Properties predicted by machine learning for materials that may not exist (not first-principles results):

ML-HSE06+SOC run on Sn0.125Ge0.875/Al0.1875Ga0.8125As0.875P0.125 heterojunction grown on Si0.25Ge0.75(110) (remark: this method failed a lab check) finished: hole barrier from the first layer into the second = 1.07 eV
ML-HSE06+SOC run on Zn0.5Hg0.5Se/Al0.875Ga0.125As0.875Sb0.125 heterojunction grown on GaAs(001) (remark: this method failed a lab check) finished: hole barrier from the first layer into the second = -0.22 eV
ML-HSE06+SOC run on CdSe/In0.125Al0.75Ga0.125As0.0625P0.0625Sb0.875 heterojunction grown on InAs(001) (remark: this method failed a lab check) finished: hole barrier from the first layer into the second = -1.18 eV
ML-HSE06+SOC run on In0.75Ga0.25As0.4375P0.5625/In0.4375Al0.375Ga0.1875As on In0.75Al0.25As(001) (remark: this method failed a lab check) finished: hole barrier from the first layer into the second = -0.02 eV
ML-HSE06+SOC run on Ga0.1875Al0.8125N/Zn0.8125Cd0.1875O heterojunction grown on Al0.5Ga0.5N(0001) (remark: this method failed a lab check) finished: hole barrier from the first layer into the second = -0.78 eV
ML-HSE06+SOC run on InAs/InAs0.1875P0.8125 on InP(001) (remark: this method failed a lab check) finished: hole barrier from the first layer into the second = 0.47 eV
ML-HSE06+SOC run on MgSe0.5S0.5/ZnSe heterojunction grown on GaAs(001) (remark: this method failed a lab check) finished: hole barrier from the first layer into the second = -1.06 eV
ML-HSE06+SOC run on Cd0.5Zn0.5S/Hg0.3125Zn0.6875S0.9375Se0.0625 heterojunction grown on Hg0.3125Zn0.6875S0.9375Se0.0625(110) (remark: this method failed a lab check) finished: hole barrier from the first layer into the second = -0.31 eV